Output of a DFT surrogate for materials that may not exist:

| Compound | Method | Remark | Result |
|---|---|---|---|
| amorphous P0.61Al0.28Ti0.11O2.165 | ML-r2SCAN with HSE06's shift | a learned potential made the glass; this method failed a lab check | predicted optical band gap (Tauc) 4.43 eV |
| Ir2Si/SiGe(110) interface | ML-r2SCAN | - | interfacial energy 0.08 J/m² |